Learned estimates of DFT results for known or invented materials (not calculations).

When a-Ge$_{0.09}$Si$_{0.04}$Sb$_{0.4}$Se$_{0.47}$ is calculated with ML-r2SCAN+D3 (remark: a learned potential made the glass), the estimated electronic band gap ignoring tail states is 1.3 eV.
We ran ML-HSE06 + SOC on the junction between ZnCdSe (Zn fraction 0.0625) and gallium antimonide (substrate: CdSe(001)) (remark: this method failed a lab check) and found that its conduction-band offset (second layer minus the first layer) is 0.6 eV.
We ran ML-DFT-r2SCAN on ZnSiO$_3$ in P2$_1$ and found that its optical dielectric constant is 2.7.
When Ag$_5$Y$_2$Li$_3$Ge$_2$Te in P4/mbm is calculated with ML-DFT-r2SCAN, the estimated E$_g$ is 0.0 eV.
When CrV3(PO4)3 in P-6m2 is calculated with ML-r2SCAN+U, the effective mass of holes is 15 m0.
We ran ML-DFT-r2SCAN on a (10$\bar{1}$7) slab of lithium scandium zirconium nitride (Li$_3$Sc$_4$Zr$_4$N$_9$) in R$\bar{3}$m and found that its electron work function is 2.3 eV.
We ran ML-DFT-r2SCAN on CrTi on amorphous HfO2 (remark: a learned potential made the glass) and found that its unrelaxed interfacial separation energy per unit area is 3.8 J/m^2.
We ran ML-r2SCAN+rVV10 on CsAu3Se2 in P-3m1 and found that its effective mass of holes is 0.5 m0.
When cubic lanthanum nitride (100) on zircon-type hafnium silicate (101) is calculated with ML-r2SCAN+rVV10 (remark: this method failed a lab check), the work of separation W$_{sep}$ is 1.8 J/m^2.
We ran ML-DFT (LDA) on intermetallic Ga$_2$W$_5$(11$\bar{2}$0) surface in R$\bar{3}$m and found that its electron work function is 5.0 eV.
We ran ML-r2SCAN+rVV10 with HSE06 band edges on antimony trioxide (100) with a cadmium(0001) overlayer and found that its Schottky barrier to the conduction band is 1.0 eV.
We ran ML-DFT-r2SCAN on the (0001) surface of TlSc4S3 in P63/mmc and found that its E$_{surf}$ is 1.2 J/m^2.